Estimates, from a fitted model

For each compound: ML-estimated fundamental gap [electron-volts]; ML-estimated volume per atom [Å³ per atom]; ML-estimated Debye temperature [K]; ML-estimated melting point T_m [kelvins]; ML-estimated tensile modulus [GPa]
N0.99Li0.01H6PO4 is 6.80, 8.8, 410, 539, 33.0
Co0.78Ba0.22GeN2 (space group Pna2_1) is 1.88, 12.5, 490, 1599, 192
CePS4 (space group I4_1/amd) is 2.57, 24, 270, 1405, 53
RbInSe1.5Te0.5 is 2.22, 34, 150, 1061, 28.1
Cs2SI6 (space group P4/mnc) is 1.61, 42, 100, 735, 15.3
K2Ag4Te0.15S2.85 is 1.41, 23, 180, 1065, 34.4
TaSbS4 is 1.35, 22, 220, 1134, 52
ZnSiSb2 is 1.18, 27, 280, 944, 83
RbYSe2 is 3.23, 30, 240, 1703, 60
Au1.5Ga0.5O3 is 1.95, 12.5, 300, 1186, 127
Ce(GaTe2)3 is 0.90, 31, 180, 1157, 44.7
Ga2Ag2Bi2S3Cl8 is 2.30, 26, 170, 672, 27.5
Ca2CoCu2Se2O2 is 1.85, 15.6, 260, 1472, 89
VCd2N3 is 1.76, 13.7, 370, 1454, 123
GaSb0.29As0.71 is 0.90, 24, 320, 1236, 101
Al7Sb3P4 is 1.79, 24, 380, 1630, 99